Surrogate-model predictions

Q: What does ML-predicted r²SCAN+rVV10 give for Hf₃Te₂(001) on an IrGe(011) substrate?
A: The interface separation energy is 0.6 J m⁻².

Q: What does ML-predicted r²SCAN+rVV10 give for B₂O₃(011̄1) on a RuSi(110) substrate?
A: The interface separation energy is 0.3 J m⁻².

Task: estimate the ML-predicted r²SCAN+rVV10 result for trigonal La₂O₃(011̄1) on a Mg₂PN₃(100) substrate.
Answer: interface separation energy 1.8 J m⁻²

Q: What does ML-predicted r²SCAN+rVV10 give for PrCd(100) on a Rh₂O₃(100) substrate (remark: this method failed a lab check: work of separation)?
A: The interface separation energy is 4.6 J m⁻².

Task: estimate the ML-predicted r²SCAN+rVV10 result for YF₃(111) on a tetragonal GeO₂(100) substrate.
Answer: interface separation energy 0.6 J m⁻²

Task: estimate the ML-predicted r²SCAN+rVV10 result for NiB(010) on an YB₆(110) substrate.
Answer: interface separation energy 3.1 J m⁻²

Task: estimate the ML-predicted r²SCAN+rVV10 result for P21212 Pd7Se4(010) on P6/mmm NbAu2(10-10).
Answer: interface separation energy 4.1 J m⁻²

Q: What does ML-predicted r²SCAN+rVV10 give for YIr₂(100) on a Nb₃Sn(111) substrate?
A: The interface separation energy is 4.4 J m⁻².

Q: What does ML-predicted r²SCAN+rVV10 give for PdGe(111) on a SmRh(110) substrate?
A: The interface separation energy is 2.6 J m⁻².

Task: estimate the ML-predicted r²SCAN+rVV10 result for NbB₂(101̄1) on a NiAl(110) substrate.
Answer: interface separation energy 2.9 J m⁻²

Task: estimate the ML-predicted r²SCAN+rVV10 result for LaRh₂(111) on an YMg(111) substrate.
Answer: interface separation energy 3.3 J m⁻²

Task: estimate the ML-predicted r²SCAN+rVV10 result for InAs(110) on a Sb₂Te₃(0001) substrate.
Answer: interface separation energy 0.2 J m⁻²